# Output of a DFT surrogate for real and hypothetical materials

Calculations on a P-on-Sc antisite in ScIn$_{7}$P$_{8}$ (F$\bar{4}$3m) with ML-DD-RSH-CAM (remark: further charges may be stable) yield a charge-state transition level (0/+) referenced to the VBM of 1.15 eV.
With ML-r2SCAN with HSE06 band edges, we obtain for substitutional Al on the Mg site in InBe$_{8}$Mg$_{7}$S$_{16}$ (P2) (remark: further charges may be stable) a charge-state transition level (0/+) referenced to the VBM of 1.69 eV.